ML-r2SCAN meta-GGA gives the interface between Mo3Si and amorphous Al2O3 (remark: a learned potential made the glass) an unrelaxed work of separation of 1.62 J/m^2.

ML-r2SCAN meta-GGA gives the interface between crystalline MoTc and amorphous HfSiO4 (remark: a learned potential made the glass) an unrelaxed work of separation of 1.72 J/m^2.

ML-r2SCAN meta-GGA gives the interface between Zn3Mg and amorphous SiO2 (remark: a learned potential made the glass) an unrelaxed work of separation of 0.79 J/m^2.

ML-r2SCAN meta-GGA predicts that the interface between NbZr and amorphous Al2O3 (remark: a learned potential made the glass) has an unrelaxed work of separation of 3.42 J/m^2.

ML-r2SCAN meta-GGA gives Ir3Sc on amorphous Al2O3 with 7 O/nm² between them (remark: a learned potential made the glass) an unrelaxed work of separation of 2.96 J/m^2.

ML-r2SCAN meta-GGA gives crystalline AlRu on amorphous Al2O3 with 7 O/nm² between them (remark: a learned potential made the glass) an unrelaxed work of separation of 2.35 J/m^2.

ML-r2SCAN meta-GGA gives the interface between Ag3Au and amorphous HfSiO4 (remark: a learned potential made the glass) an unrelaxed work of separation of 0.38 J/m^2.

ML-r2SCAN meta-GGA predicts that Al3Ta on amorphous ZrO2 with 4.5 O/nm² between them (remark: a learned potential made the glass) has an unrelaxed work of separation of 2.89 J/m^2.